Surrogate-model predictions

According to surrogate r2SCAN+rVV10, the cubic La(110)/body-centered cubic Na(110) interface has a work of separation (WoS) of 0.8 J m⁻².
At the surrogate r2SCAN+rVV10 level, the orthorhombic NiSi(001)/hexagonal Ta2AlC(0001) interface shows a work of separation (WoS) of 4.5 J m⁻².
According to surrogate r2SCAN+rVV10, the cubic ZnSe(110)/rhombohedral RbLaS2(10-11) interface has a work of separation (WoS) of 0.3 J m⁻².
According to surrogate r2SCAN+rVV10, the FeB-type ZrGe(010)/tetragonal FeNi(101) interface has a work of separation (WoS) of 3.3 J m⁻².
According to surrogate r2SCAN+rVV10, the δ-TaNi3(100)/3C-Ag(110) interface has a work of separation (WoS) of 2.8 J m⁻².
According to surrogate r2SCAN+rVV10, the rhombohedral PdCoO2(01-15)/C49 ZrSi2(021) interface has a work of separation (WoS) of 3.2 J m⁻².
At the surrogate r2SCAN+rVV10 level, the cubic NdSe(100)/tetragonal Mo2B(211) interface shows a work of separation (WoS) of 2.3 J m⁻².
At the surrogate r2SCAN+rVV10 level, the hexagonal MoP(10-11)/orthorhombic NbB(010) interface shows a work of separation (WoS) of 4.4 J m⁻².